Approximate values: calculated results with some random noise added.

For the (+/0) CTL below the CBM of sulfur substituting for carbon next to the carbon vacancy (S_C–V_C) in 4H-SiC (P6_3mc), approximate hybrid DFT (HSE06) yields about 1.18 eV.
Within approximate hybrid DFT (HSE06), the (+/0) CTL below the CBM for fluorine substituting for carbon next to a fluorine interstitial defect (F_C–F_i) in 4H-SiC (P6_3mc) comes to 0.05 eV.
We consider tin substituting for indium next to the indium vacancy (Sn_In–V_In) in zincblende InP (remark: Sn_In–v_In can rearrange into a lower defect), for which the approximate hybrid DFT (HSE06) (-/2-) CTL below the CBM is 0.7 eV.
For the (0/-) CTL below the CBM for chlorine substituting for selenium next to the tungsten vacancy (Cl_Se–V_W) in 2H-WSe2, the approximate hybrid DFT (HSE06) value is about 1.29 eV.
For the (+/0) CTL below the CBM of scandium substituting for hafnium (Sc_Hf) in monoclinic HfO2 (P2_1/c) (remark: the host may rearrange around Sc_Hf(+1)), approximate hybrid DFT (HSE06) yields 5.37 eV.
The approximate hybrid DFT (HSE06) number for the (3+/2+) CTL below the CBM of carbon substituting for gallium next to carbon substituting for gallium (C_Ga–C_Ga) in wurtzite GaN (P6_3mc) is about 3.1 eV.
Approximate hybrid DFT (HSE06) (3+/2+) CTL below the CBM for carbon substituting for oxygen next to hafnium substituting for gallium (C_O–Hf_Ga) in beta-Ga2O3 (remark: the host may rearrange around C_O–Hf_Ga(+3); the host may rearrange around C_O–Hf_Ga(+2)): 2.17 eV.
Checked the approximate hybrid DFT (HSE06) (-/2-) CTL below the CBM for lithium substituting for gallium (Li_Ga) in monoclinic Ga2O3 and got 2.59 eV.
Method: approximate hybrid DFT (HSE06); property: (3-/4-) CTL below the CBM; structure: Al on Zr's site next to Ta on Hf's site in HfZrO4 (Pc, an ordered alloy) (remark: some electrons of Al_Zr–Ta_Hf(-3) may be the host's own; some electrons of Al_Zr–Ta_Hf(-4) may be the host's own); value: about -0.2 eV.
In the approximate hybrid DFT (HSE06) description of nitrogen substituting for oxygen (N_O) in bixbyite Y2O3, the (0/-) CTL below the CBM is 3.1 eV.
Method: approximate hybrid DFT (HSE06); property: (3+/+) CTL below the CBM; structure: fluorine substituting for oxygen next to the oxygen vacancy (F_O–V_O) in beta-Ga2O3 (C2/m); value: about 2.34 eV.
In the case of Nb on Zr's site next to interstitial F in monoclinic ZrO2 (P21/c) (remark: Nb_Zr–F_i can rearrange into a lower defect), the (+/0) CTL below the CBM from approximate hybrid DFT (HSE06) is 4.05 eV.
Q: What is the approximate hybrid DFT (HSE06) (0/-) CTL below the CBM for nitrogen substituting for oxygen next to titanium substituting for magnesium (N_O–Ti_Mg) in periclase (MgO)? A: about 0.36 eV.
Property: (7+/5+) CTL below the CBM; system: carbon substituting for oxygen next to nitrogen substituting for oxygen (C_O–N_O) in monoclinic HfO2 (P2_1/c) (remark: C_O–N_O(+7) may not be converged; the host may rearrange around C_O–N_O(+5); a level of C_O–N_O may be missing); approximate hybrid DFT (HSE06) value: 5.6 eV.
For the (0/-) CTL below the CBM for aluminum substituting for silicon next to the silicon vacancy (Al_Si–V_Si) in 4H-SiC (P6_3mc) (remark: Al_Si–v_Si(0) can rearrange into a lower defect; Al_Si–v_Si(-1) can rearrange into a lower defect; Al_Si–v_Si can rearrange into a lower defect), the approximate hybrid DFT (HSE06) value is 2.51 eV.
What does approximate hybrid DFT (HSE06) give for the (2-/3-) CTL below the CBM of C on O's site next to Y on Hf's site in HfO2 (Pca21)? about 2.35 eV.
